trigonal Gd₂Nb₃V₃Sn₃C₄ (P-3m1) by an ML model of the bands' velocities (r²SCAN, with PBEsol's spin-orbit correction) => plasma energy ħω_p (r2SCAN) 3.12 eV
monoclinic La₄RuSn₂ (C2/m) by ML-r2SCAN => plasma energy 2.16 eV
cubic FeZnGe (F-43m) by ML-r2SCAN => plasma energy 3.58 eV
ScZnInSn (Pm) by ML-r2SCAN => plasma energy 5.42 eV
Sc2CoSn2 (I41/amd) by ML-r2SCAN => plasma energy 1.86 eV
tetragonal Fe₅AsTe₃ (P4mm) by ML-r2SCAN => plasma energy 1.76 eV
orthorhombic Ca₂Cu₅Zn₅ (Pmmm) by ML-r2SCAN => plasma energy 6.35 eV
orthorhombic Hf₇Mo₈N₁₄ (Amm2) by ML-r2SCAN => plasma energy 2.51 eV
orthorhombic MnFe₂B₄ (Immm) by ML-r²SCAN+rVV10 => plasma energy 2.84 eV
orthorhombic CaAu₂Zn₁₀ (Fmmm) by ML-r2SCAN => plasma energy 5.96 eV
Sc6RuN4 (I4/mmm) by ML-r2SCAN => plasma energy 3.23 eV
monoclinic TaRu₄Al₃ (Cc) by ML-r2SCAN => plasma energy 3.23 eV